Estimates, from a fitted model

# ML-estimated E_g [eV]; ML-estimated Debye temperature [kelvins]; ML-estimated mean atomic volume [Å³ per atom]
Al0.99Zr0.01P | 2.45 530 21
AgBiBr4 | 2.42 120 31
Ba2As0.91Bi1.09Se5 | 1.15 190 30
Zn0.23Hg0.77O | 2.15 160 15.0
Ba3B1.7Sb0.3S6 | 2.94 220 26
Rb0.8Na0.2BaPSe4 | 2.74 160 31
Ba3SiTe | 0.74 170 40
Cu0.8Mn0.2O | 1.42 340 11.0
Nd2FeSe4 | 0.77 230 24
MgSiTe0.5O2.5 | 4.56 440 15.4
CdMg2O6Te (P2_1/c, No. 14) | 3.82 500 11.3
Sc0.5In1.5O3 | 3.51 460 12.6
InAgSe0.3S1.7 | 1.76 200 24
PdS4Se2V2 | 0.65 250 18.7
CrGe2NaSc2Te7 | 0.43 210 28
Mo3NdO12Rb3 (Pnma, No. 62) | 3.80 250 18.4
Gd10LaO25Pt4 | 2.61 350 13.7
In0.9Hg0.05Sb0.95Te0.1 | 0.32 190 33
Mo0.98S0.02O3 | 3.01 410 12.9
MnO3Rb2 | 1.56 270 17.5
RuSi0.2Ge0.8 | 0.18 390 13.9
As2Cs2GeSe6 | 1.67 140 32
B4BaS7 | 3.58 350 18.3
KSe2 | 1.62 160 31